Estimates, from a fitted model

# ML-estimated mean atomic volume [Å³]; ML-estimated Debye characteristic temperature [kelvins]; ML-estimated thermal conductivity [W/(m K)]
BaNbS3 = 23.3 234 2.20
GaIn₄Se₈ = 27.5 193 0.94
SrZrGe₂Rh₄O₁₃ = 10.92 493 4.21
Y₂VO₄(AsO₄) = 12.92 483 7.4
Ba₂FeCoO₅ = 15.12 346 2.39
PAlH₉C₄F₄ = 10.71 264 1.88
ErMn₃Ga₅.₄Au₃.₆ = 16.87 263 9.5
Ba2FeO6W0.42Mo0.58 = 13.34 374 2.04